Estimated by a model fitted to DFT

At the ML-r2SCAN+rVV10 level, the cubic Fe(100)/tetragonal MnO2(100) interface (remark: this method failed a lab check: work of separation) shows a separation work of 2.74 J/m².

According to ML-r2SCAN+rVV10, C2/c Li3TaO4(001) on Fm-3m HfO2(111) has a separation work of 1.39 J/m².

According to ML-r2SCAN+rVV10, Pm-3m HoRh(111) on Pm-3m FeRh(111) has a separation work of 3.91 J/m².

At the ML-r2SCAN+rVV10 level, P6/mmm YCo5(10-10) on Pnma PdGe(101) shows a separation work of 3.47 J/m².

According to ML-r2SCAN+rVV10, the orthorhombic YSi(010)/orthorhombic TlAgTe(001) interface (remark: this method failed a lab check: work of separation) has a separation work of 1.42 J/m².

At the ML-r2SCAN+rVV10 level, the cubic SiC2N4(100)/cubic CaSe(100) interface shows a separation work of 0.81 J/m².

According to ML-r2SCAN+rVV10, the hexagonal NbN(10-12)/hexagonal ZrB2(10-11) interface has a separation work of 3.82 J/m².

According to ML-r2SCAN+rVV10, the α-Pt2Si(112)/cubic PdCu3(100) interface has a separation work of 3.21 J/m².

According to ML-r2SCAN+rVV10, Fm-3m Li2Te(110) on F-43m ThNiSn(110) has a separation work of 1.12 J/m².

According to ML-r2SCAN+rVV10, the orthorhombic W2C(111)/hexagonal NbN(10-11) interface has a separation work of 4.39 J/m².

At the ML-r2SCAN+rVV10 level, the cubic TbHg(110)/orthorhombic Ca2SiO4(010) interface (remark: this method failed a lab check: work of separation) shows a separation work of 1.5 J/m².

At the ML-r2SCAN+rVV10 level, the hexagonal Ho(0001)/cubic Laves phase HfMo2(111) interface shows a separation work of 3.81 J/m².

At the ML-r2SCAN+rVV10 level, the hexagonal AuSn(0001)/δ-Ni2Si(001) interface shows a separation work of 2.75 J/m².

According to ML-r2SCAN+rVV10, Pm-3m BaSnO3(100) on R-3m Bi2Se3(0001) has a separation work of 0.35 J/m².

At the ML-r2SCAN+rVV10 level, the hexagonal Hf5Si3(10-10)/bcc Nb(110) interface shows a separation work of 4.19 J/m².

According to ML-r2SCAN+rVV10, R-3m Cs2O(10-14) on P4/nmm BaHBr(001) has a separation work of 0.24 J/m².